A fitted model's guesses for possibly hypothetical materials (not simulated directly).

Calculations on BiRhTeO6 (P-31c) with ML-r2SCAN (remark: without LO-TO splitting) yield a highest-frequency Γ mode without LO–TO splitting of 667 1/cm.
Calculations on Ta2Pd5Pt5 (C2/m) with ML-r2SCAN yield a predicted energy gap of 0.00 eV.
With ML-r²SCAN+U, we obtain for FeW3(CO4)6 (P1) a predicted energy gap of 0.96 eV.
Calculations on a silver dopant on a zinc site in Dy2ZnS4 (Pnma) with ML-r²SCAN with HSE06 band edges (remark: further charges may be stable; 4f levels left out) yield a (−/0) charge transition level above the VBM of 0.74 eV.
Calculations on amorphous (Al2O3)0.91(Nb2O5)0.09 with ML-r²SCAN with HSE06's shift (remark: a learned potential made the glass; this method failed a lab check) yield a predicted Tauc optical gap of 4.53 eV.
Calculations on a neutral Ta vacancy in NaPtTaO5 (C2/c) (Ta-rich) with ML-r2SCAN yield an E_f of 13.69 eV.
Calculations on CsBi(SeO3)2 (C2/c) with ML-r2SCAN yield a predicted energy gap of 3.90 eV.
With ML-r2SCAN, we obtain for amorphous Ti51Ta45Nb4 oxide (remark: a learned potential made the glass) a total dielectric constant (electronic + ionic) of 24.2.
With ML-r²SCAN+rVV10, we obtain for amorphous (In2O3)0.379(SnO2)0.345(ZnO)0.276 (remark: a learned potential made the glass) a Young's modulus of 111 GPa.
With ML-r2SCAN, we obtain for Si and Ca on each other's sites in Ca3La4Hf4SiO19 (P4/ncc) (charge: 0) an energy cost of swapping two nearby atoms of 4.25 eV.
Calculations on a (10-14) slab of Pr2MgGe2 (R-3m) with ML-PBEsol yield a work function φ of 3.44 eV.
Calculations on ZrAu4Zn8 (I4/mmm) with ML-r2SCAN yield a free-carrier plasma frequency of 4.66 eV.
Calculations on LaPO3 (P21/m) with ML-r²SCAN+rVV10 yield a formation enthalpy of -3.11 eV atom⁻¹.
Calculations on CuZn(110) on top of LaAlO3(10−10) with ML-r²SCAN+rVV10 with HSE06 band edges yield an n-SBH of 1.87 eV.
Calculations on GaSiTe3 (C2/m) with ML-r²SCAN+rVV10 yield a compression modulus of 23.9 GPa.
Calculations on a (010) slab of LaMg4Cu2 (Cmmm) with ML-r2SCAN yield a work function φ of 3.24 eV.
With ML-r2SCAN, we obtain for Ca3Pd7Au2 (R-3m) a shear elastic modulus of 39.6 GPa.
Calculations on a (001) slab of HfZrC2 (P4/nmm) with ML-r2SCAN yield a γ_surf of 1.75 J/m².
With ML-r²SCAN and r²SCAN+rVV10, we obtain for LiMgSb (F-43m) an ε(0) of 11.8.
Calculations on the InxGa1−xAs (x = 0.1875)/GaAs1−xPx (x = 0.3125) heterojunction (substrate: AlAs0.5P0.5(001)) with ML-HSE06 + spin-orbit coupling (remark: this method failed a lab check) yield a valence band step from GaAs0.6875P0.3125 to In0.1875Ga0.8125As of 0.28 eV.
With ML-r2SCAN, we obtain for N-doped Ir at 900 K a free energy change per solute atom on segregation from the bulk to grain boundaries of -1.09 eV.
Calculations on O in Ag at 550 K with ML-r2SCAN yield a free energy change per solute atom on segregation from the bulk to grain boundaries of -0.37 eV.
With ML-r2SCAN, we obtain for amorphous (TeO2)0.883(Nb2O5)0.084(Al2O3)0.034 (remark: a learned potential made the glass) a total dielectric constant (electronic + ionic) of 22.9.
With ML-HSE06, we obtain for Mg10Cd3Te8S5 (Imm2) a clamped-ion dielectric permittivity ε(∞) of 5.03.
Calculations on BiSnSe2F (P4/nmm) with ML-r2SCAN yield an ε∞ (r2SCAN) of 20.5.
Calculations on amorphous Si0.89Mg0.11O0.811N0.719 with ML-r²SCAN+rVV10 (remark: a learned potential made the glass) yield a Young's modulus of 154 GPa.
With ML-r²SCAN+rVV10, we obtain for the 1L-α-In2Se3 (tetrahedral In down)/IrO2(110) interface an unrelaxed interfacial cleavage energy of 1.08 J/m².
With ML-r2SCAN, we obtain for Ca3Ag2Ga (P4/mmm) a shear elastic modulus of 21.4 GPa.
With ML-r2SCAN, we obtain for Ir and Au on each other's sites in Au7Ir (Fm-3m) (charge: 0) an energy cost of swapping two nearby atoms of 0.07 eV.
Calculations on RuAl(110) on top of AlN(10−10) with ML-r²SCAN+rVV10 with HSE06 band edges yield an n-SBH of 3.08 eV.
Calculations on Bi2Ge2Te (R-3m) with ML-r²SCAN+rVV10 yield a predicted energy gap of 0.00 eV.
Calculations on a crystalline W3ScN4/a-HfO2 stack with ML-r2SCAN (remark: a learned potential made the glass; this method failed a lab check) yield an effective work function of 4.09 eV.